# ML estimates for possibly hypothetical materials (not calculations)

We ran ML-RPBE on the (100) facet of NTi3Zn3 (Fd-3m, #227) and found that its adsorption energy of N by RPBE is -2.48 eV.

We ran ML-RPBE on the (100) facet of As14B2Be3Cd3Si6 (P4/nmm, #129) and found that its adsorption energy of H by RPBE is -0.18 eV.

When the (021) surface of Sc2Zr3 (Cmcm) is calculated with ML-r²SCAN, the adsorption energy of OH by r2SCAN is -2.81 eV.

We ran ML-RPBE on the (11-20) facet of Ge5Ir3Mg3Pd2Sc2 (P3m1, #156) and found that its adsorption energy of N by RPBE is -0.28 eV.